Ca5MgTeC3O15 (P21/c), (11-1) surface, from the bulk band edges | ML-r2SCAN+rVV10 | VBM depth below vacuum: 5.9 eV
melt-quenched amorphous As$_{29}$Te$_{36}$S$_{23}$Se$_{12}$ | ML-r2SCAN+rVV10 (remark: a learned potential made the glass) | Young modulus: 17 GPa
Ce$_{2}$IrCoSr (P4/nmm) | ML-DFT (r2SCAN) | plasma energy ħω_p: 2.1 eV
Zn$_{9}$Co$_{2}$Y (I4$_{1}$/amd) | ML-DFT (r2SCAN) | plasma energy ħω_p: 2.5 eV
stack of two SnSeS monolayers | ML-r2SCAN+rVV10 (remark: this method failed a lab check) | ideal work of separation: 0.25 J/m^2
GeS(001)/AgCl(100) heterojunction | ML-r2SCAN+rVV10 with HSE06 band edges | valence band offset ΔE$_{v}$ (positive if lower in AgCl): 0.5 eV
tetragonal ZrO$_{2}$(100)/BaZnOS(010) heterojunction | ML-r2SCAN+rVV10 with HSE06 band edges | valence band offset ΔE$_{v}$ (positive if lower in BaZnOS): -1.2 eV
melt-quenched amorphous 69.6TiO$_{2}$–18.6Nb$_{2}$O$_{5}$–5.6Sc$_{2}$O$_{3}$–6.2ZrO$_{2}$ (mol%) | ML-r2SCAN+rVV10 (remark: a learned potential made the glass) | Young modulus: 108 GPa
Si$_{1-x}$Ge$_{x}$ (x = 0.09375)/Zn$_{0.875}$Cd$_{0.125}$S$_{0.5}$Se$_{0.3125}$Te$_{0.1875}$ interface, pseudomorphic on Si(001) | ML-HSE06 + SOC (remark: this method failed a lab check) | valence band offset ΔE$_{v}$ (positive if lower in Zn$_{0.875}$Cd$_{0.125}$S$_{0.5}$Se$_{0.3125}$Te$_{0.1875}$): 0.4 eV
PbWO$_{4}$(101) (scheelite type)/CuAu(101) interface | ML-r2SCAN+rVV10 (remark: this method failed a lab check) | work of separation W$_{sep}$: 0.6 J/m^2
CaCdNi2P4O14 (P21/c) | ML-r2SCAN+U | bulk modulus K: 96 GPa
rhombohedral NdRbTe2 (#166), (0001) face | ML-DFT (r2SCAN) (remark: 4f levels left out) | VBM depth below vacuum: 1.9 eV